Estimates, from a fitted model

ML-estimated lattice thermal conductivity κ_L [W/m·K]:
Sb2Sr2Yb 1.6
OSeSi 4.9
Bi2CdI4Se2 0.54
Tb3TiSb5 2.1
Zn0.25Ni0.75Se2 3.9
LiCoSe 3.3
KInSb4 0.9
As6Ba3Cd4Mn2 1.9
CuSnZr 5.2
Ta3V7 18
CuOScSe 2.1
Sb2Sc2Yb 3.7
CoGe3 3.3
CoSi2Tb2 (C2/m) 6.5
Ag2S2Sr (Pnma) 1.1
Si7SnAg3 4.2
CuGeOS 3.4
Cu0.01Fe0.04Bi2Te1.96Se 0.77
AuHf2Sb3 2.4
AgHf2Sb3 2.5
Ho0.6Y2.4Cd0.5GeS7 (P63) 1.2
YbZr6Si6 10
As5In4Sr5 1.6
In3Ni 1.3
Eu0.94Mg0.08Fe3.92Se12.08 2.4
Ga2RuTe 2.7
Fe5La1.08P1.92 4.2
Ca0.98Fe4Te11.9592Sb0.1208 1.6
HgSe2Sr 0.65
Nb0.81Mn0.6In0.4As 4.7
InGa3As4 15
LiRuSb 3.4